Machine-learning estimates, not calculations

Cl on C's site next to N on C's site in 4H-SiC in P63mc was studied in ML-DFT-HSE06 (remark: shallow levels aren't counted), where its charge-state transition level (0/-1) under the CBM equals 0.03 eV.

Within estimated DFT-HSE06, Mn on Hf's site next to interstitial Be in monoclinic HfO2 in P21/c (remark: shallow levels aren't counted) is found to have a charge-state transition level (+1/0) under the CBM of 3.56 eV.